Machine-learning estimates, not calculations

## 3C-SiC, nearest-neighbor pair of a hydrogen atom at an interstitial site and beryllium in place of one silicon atom
ML-estimated HSE06 results
charge-conserving binding energy for Be_Si(-2) + H_i(+1) → Be_Si–H_i(-1): 2.84 eV

## HfO2 (space group Pca21), Be(Hf) diffusing via V(Hf) with charge -6, polar orthorhombic
ML-predicted HSE06 results
migration enthalpy: 1.96 eV

## zincite (ZnO), nearest-neighbour pair of the Hf-on-Zn substitution and the Se_O substitutional defect
surrogate HSE06 results
binding energy with pair and constituents neutral: -0.14 eV

## crystalline InGaZnO4, with Ga and Zn ordered in rows, N_O-Y_Zn pair
ML-estimated HSE06 results
remark: shallow levels aren't counted
transition level above valence band (+5/+1): 0.61 eV

## bixbyite Y2O3, Mg_Y substitutional defect as a nearest neighbour of N at a site normally held by O
ML-predicted HSE06 results
remark: shallow levels aren't counted
transition level above valence band (+3/+2): 1.64 eV

## HfSiO4 (space group I41/amd), interstitial iron paired with a sodium atom at an interstitial site
ML-HSE06 results
remark: shallow levels aren't counted
transition level below conduction band (+3/+2): 4.95 eV

## wurtzite AlN (space group P63mc), N_i defect directly beside Co at an interstitial site
ML-predicted HSE06 results
binding energy with pair and constituents neutral: 3.59 eV

## diamond-cubic Ge (space group Fd-3m), P substituting for Ge directly beside S on the Ge sublattice
ML-HSE06 results
binding energy (positive if they attract) (P_Ge(+1) + S_Ge(0) + 2 e⁻ → P_Ge–S_Ge(-1)): 0.94 eV

## zinc-blende AlAs, Be in place of one Al atom next to F replacing an As atom
estimated HSE06 results
remark: shallow levels aren't counted
+1/-1 thermodynamic level (from VBM): 1.39 eV

## C (space group Fd-3m), first-neighbour pair formed by an extra Li atom between lattice sites and S occupying one C site
estimated HSE06 results
association energy for S_C(+1) + Li_i(+1) → S_C–Li_i(+2): -0.36 eV

## wurtzite BeO, Re occupying one Be site in the first coordination shell of Si substituting for Be
estimated HSE06 results
binding energy for Re_Be(-3) + Si_Be(-2) → Re_Be–Si_Be(-5): -0.02 eV

## Si, complex formed by vanadium at an interstitial site and substitutional Sn
surrogate HSE06 results
pairing energy (energy cost of separating the pair) for E_F = E_v + E_g/2: 0.17 eV

## In2O3 (space group Ia-3), -3 state of substitutional Ga on the In sublattice diffusing with a In vacancy, bixbyite
surrogate r2SCAN results
energy barrier for diffusion (excluding formation): 2.14 eV

## wurtzite GaN, Cl on the N site beside B on the Ga site
surrogate HSE06 results
binding energy (positive if they attract) (B_Ga(0) + Cl_N(+2) → B_Ga–Cl_N(+2)): 1.06 eV

## GeO2, diffusing Cr interstitials carrying total charge 0, rutile
ML-r2SCAN results
migration barrier: 0.94 eV

## zinc-blende GaP, interstitial Br atoms carrying total charge +1
ML-predicted r2SCAN results
diffusion barrier: 1.26 eV

## rutile SnO2, Ta_Sn-Y_Sn complex
surrogate HSE06 results
binding energy (positive if they attract) (Fermi level at the valence band's top): 0.13 eV

## rutile TiO2, C occupying one Ti site adjacent to Be substituting for Ti
ML-estimated HSE06 results
remark: shallow levels aren't counted
+1/0 level, VBM-referenced: 0.54 eV

## sapphire (Al2O3), Zn_Al substitutional defect as a nearest neighbour of the Li interstitial
ML-HSE06 results
remark: shallow levels aren't counted
thermodynamic charge transition level (0/-2) from the valence band: 7.85 eV

## ZrO2, mobile interstitial Mn in charge state 0, tetragonal
ML-estimated HSE06 results
kinetic barrier to long-range diffusion: 1.59 eV

## β-Si3N4 (space group P63/m), La on Si's site next to Si on N's site
ML-predicted HSE06 results
remark: shallow levels aren't counted
ε(+4/+3) measured down from the conduction band edge: 4.83 eV

## zinc-blende GaAs (space group F-43m), complex of a single Y atom replacing Ga and a single Mg atom replacing Ga at nearest-neighbour separation
ML-HSE06 results
complex binding energy with E_F at mid-gap: -0.01 eV

## Hf0.5Zr0.5O2 in hafnia's polar orthorhombic form, with Hf and Zr in alternate (001) planes, complex of a Ge_Zr substitution and substitutional I on the O sublattice
ML-estimated HSE06 results
charge-conserving binding energy for Ge_Zr(0) + I_O(+1) → Ge_Zr–I_O(+1): 1.26 eV

## bulk 2H-MoS2, Re_Mo-Na_i complex
ML-estimated HSE06 results
neutral complex dissociation energy: -0.04 eV